# Approximate values from a learned model (not first-principles results)

According to ML-r2SCAN+rVV10, fcc Pt (110) on cubic BaSe (100) (remark: this method failed a lab check) has an interfacial work of separation of 1.7 J/m2.
According to ML-r2SCAN+rVV10, trigonal IrGe4 (0001) on half-Heusler YNiSb (110) (remark: this method failed a lab check) has an interfacial work of separation of 2.2 J/m2.
At the ML-r2SCAN+rVV10 level, hexagonal Nd (0001) on LaAg2 (0001) [P6/mmm] (remark: this method failed a lab check) shows an interfacial work of separation of 2.3 J/m2.
At the ML-r2SCAN+rVV10 level, cubic YH2 (110) on fcc Al (111) (remark: this method failed a lab check) shows an interfacial work of separation of 1.5 J/m2.
At the ML-r2SCAN+rVV10 level, tetragonal Bi2O2Se (103) on cubic KMnF3 (100) (remark: this method failed a lab check) shows an interfacial work of separation of 0.8 J/m2.
At the ML-r2SCAN+rVV10 level, cubic LiBr (100) on cubic ZrO2 (110) (remark: this method failed a lab check) shows an interfacial work of separation of 0.8 J/m2.
According to ML-r2SCAN+rVV10, trigonal Er2O2Se (0001) on trigonal CaMg2Bi2 (0001) (remark: this method failed a lab check) has an interfacial work of separation of 0.8 J/m2.
At the ML-r2SCAN+rVV10 level, tetragonal Ta2B (001) on cubic KNiF3 (100) (remark: this method failed a lab check) shows an interfacial work of separation of 2.4 J/m2.
According to ML-r2SCAN+rVV10, P42/mnm CoGa3(001) on C2/c BiVO4(010) (remark: this method failed a lab check) has an interfacial work of separation of 1.3 J/m2.
At the ML-r2SCAN+rVV10 level, C2/m AlNbO4(001) on R-3m Ti8C5(01-12) (remark: this method failed a lab check) shows an interfacial work of separation of 2.3 J/m2.
At the ML-r2SCAN+rVV10 level, Pm-3m BaZrO3(110) on Cmcm BaZnOS(001) (remark: this method failed a lab check) shows an interfacial work of separation of 1.0 J/m2.
At the ML-r2SCAN+rVV10 level, tetragonal FePd (001) on tetragonal BaSe3 (001) (remark: this method failed a lab check) shows an interfacial work of separation of 2.8 J/m2.